Estimates, from a fitted model

Columns: ML-estimated average atomic volume [Å^3]; ML-estimated Young's modulus [GPa]; ML-estimated thermal conductivity [W/(m K)]; ML-estimated enthalpy of formation from the elements [eV/atom]
Zn4Pt2O7(OH)2 | 10.40 121 3.19 -1.3
Al2Au0.65Pt0.35 | 17.60 116 84 -0.57
CdNiS2O6 (No. 14) | 12.93 69 2.44 -1.4
B2FeHO4 | 8.44 169 6.0 -2.1
La3Sc29Tl4B10 (No. 129) | 20.3 122 5.5 -0.46
HgGe4Sb8H16N2O14 | 13.90 34.8 1.47 -0.9
CaGa2Te4 | 31.0 37.6 1.07 -0.8
Co9CuI3F17 | 14.79 54 2.21 -2.0
Nd4Sn5Ge4Br22 | 30.2 29.2 0.411 -1.3
Co2P2H7NO10 | 9.37 64 1.93 -1.5
GeHg4S6 | 23.4 46.0 0.64 -0.29
RbNb2O6 | 15.34 124 1.82 -2.7
Na2MnS3 | 20.8 44.3 1.47 -1.0
K2NiH4(SeO5)2 | 12.48 45.9 1.57 -1.2
NaLi2BiF6 | 12.43 63 1.09 -2.8
Ba8Ta4Co3Br2O21 | 14.95 148 1.88 -2.9
Be0.95Cu0.05O | 7.65 286 30.6 -3.0
Cs2Ti0.5Sn0.5I6 | 44.3 13.8 0.294 -1.2
KNaSb2O6 | 14.39 98 3.91 -1.9
MnAlCoAg2F10 | 12.93 65 1.10 -2.6
RbTi2SiH3O8 | 11.65 99 1.82 -2.5
Ga3Cu5 | 13.25 129 81 -0.10
CeVSe2O8 | 13.64 85 1.58 -2.0
MnO3Br2 | 18.85 35.0 2.87 -0.9